Surrogate-model predictions

Within ML-predicted r2SCAN+rVV10, rhombohedral Zr3O (10-11) deposited on cubic HoHg (100) is found to have a work of separation per unit area of 2.88 J m⁻².
Sn (100) on Al-terminated Nb2AlC (0001) was studied in ML-predicted r2SCAN+rVV10 (remark: this method has passed no lab check, and failed one on pairs that react), where its interface separation energy equals 1.84 J m⁻².
orthorhombic SrTa2O6 (001) deposited on tetragonal SnO (001) was studied in ML-predicted r2SCAN+rVV10, where its work of separation per unit area equals 0.4 J m⁻².
Within ML-predicted r2SCAN+rVV10, Mg(0001) on TaSi2(0001) (C40 structure) (remark: this method has passed no lab check, and failed one on pairs that react) is found to have an interface separation energy of 2.16 J m⁻².
cubic GaAs (100) deposited on hexagonal WSe2 (0001) was studied in ML-predicted r2SCAN+rVV10, where its work of separation per unit area equals 0.34 J m⁻².
Within ML-predicted r2SCAN+rVV10, trigonal Sc2C (0001) deposited on orthorhombic Ge2ON2 (110) (remark: this method failed a lab check: work of separation) is found to have a work of separation per unit area of 3.48 J m⁻².
Within ML-predicted r2SCAN+rVV10, hexagonal Os (10-11) deposited on tetragonal Hf3Ge2 (110) is found to have a work of separation per unit area of 5.72 J m⁻².
cubic NdCd (110) deposited on trigonal Si3N4 (10-10) was studied in ML-predicted r2SCAN+rVV10 (remark: this method failed a lab check: work of separation), where its work of separation per unit area equals 2.84 J m⁻².